Within an ML model of a learned potential, amorphous Si0.59La0.28Ta0.09Al0.04O1.89 is found to have a density ρ of 4.0 g/cm^3. CsHg2AlSe4 in C2/m, No. 12 was studied in ML-r²SCAN, where its effective mass of electrons equals 0.3 mₑ. amorphous Ta26Al20Sn15Te39 was studied in ML-r2SCAN+rVV10 (remark: a learned potential made the glass), where its density ρ equals 7.4 g/cm^3. F-43m GaAs(111)B on F-43m GaAs(111)A, fit 3 was studied in ML-r2SCAN+rVV10 with HSE06 band edges, where its hole barrier from the film into the substrate equals 0.0 eV. PtAu3C in P3m1 was studied in ML-r2SCAN, from the Fermi surface, where its directionally averaged Drude plasma energy equals 6.2 eV. Within ML-r2SCAN+rVV10, an isolated Ir impurity in elemental selenium (Se) in R-3m, No. 166 is found to have a solution energy E_sol (elemental solute reference) of -0.5 eV. Within ML-r²SCAN, the crystalline Zr3TiC4/amorphous ZrO2 interface (remark: a learned potential made the glass; this method failed a lab check) is found to have an effective work function of the metal on the dielectric of 4.3 eV. A H_i center in Mg2InSbN4 in Pmn2_1, No. 31 was studied in ML-r2SCAN with HSE06 band edges (remark: further charges may be stable), where its ε(0/+1) − Ev equals 2.2 eV. the junction between Si0.28125Ge0.65625Sn0.0625 and SiGe (Ge fraction 0.15625) grown on Si0.90625Ge0.09375(001) was studied in ML-HSE06 with spin–orbit coupling (remark: this method failed a lab check), where its electron barrier from the first layer into the second layer equals -0.2 eV. Na3Sr2CaIn3F18 in P-1, No. 2 was studied in ML-r²SCAN, where its formation energy from the elements equals -3.3 eV atom⁻¹. Within ML-HSEsol, BaPbTh2O6 in I4mm, No. 107 is found to have a formation energy from the elements of -3.1 eV atom⁻¹. Mg2AlGaAs2Se2 in P2_1/m, No. 11 was studied in ML-r²SCAN (remark: without LO-TO splitting), where its ω_max(Γ) equals 382 cm-1. Within ML-r²SCAN, Co4Ni5 in I4/mmm is found to have a ħω_p of 6.5 eV. Within an ML model of a dielectric-dependent hybrid with spin–orbit coupling, the junction between LaAl0.25Y0.75O3 and CaZr0.75Ti0.25O3 grown on LaScO3(001) (remark: this method failed a lab check) is found to have a hole barrier from the first layer into the second layer of 0.3 eV. YTmInTe in R3m was studied in ML-r2SCAN+rVV10 (remark: 4f levels left out), where its predicted band-gap energy equals 0.0 eV. C13H12Cl2N4OPb in P-1 was studied in ML-r2SCAN+rVV10, where its bulk modulus equals 16 GPa. Within ML-r2SCAN+rVV10, Na2CuSbS4 in I-4, No. 82 is found to have a bulk modulus of 34 GPa. Fr2Se2 in Immm, No. 71 (at 300 K) was studied in ML-r2SCAN+rVV10, where its κL (isotopically pure) equals 0.6 W/(m·K). NiAl(110) on a Ca-terminated CaTiO3(010) substrate was studied in ML-r2SCAN+rVV10 with HSE06 band edges, where its n-SBH equals 0.5 eV. Within ML-r2SCAN+U, MgZnMo3O8 in P6_3mc, No. 186 is found to have a predicted band-gap energy of 2.2 eV. La9Sc3B2O21 in Cmc2_1, No. 36 was studied in ML-r²SCAN (remark: without LO-TO splitting), where its ω_max(Γ) equals 1039 cm-1. The (10-10) surface of LaAgSn in P-62m, No. 189 was studied in ML-RPBE, where its chlorine adsorption energy calculated with the RPBE functional equals -2.5 eV. an orthorhombic CoAsS(010)/cubic ZnGa2O4(111) junction, fit 2 was studied in ML-r2SCAN+rVV10 (remark: this method failed a lab check), where its work of separation equals 1.3 J m⁻². La2Ni4CuSi3 in P-4m2, No. 115 was studied in ML-r²SCAN, where its ħω_p equals 3.8 eV.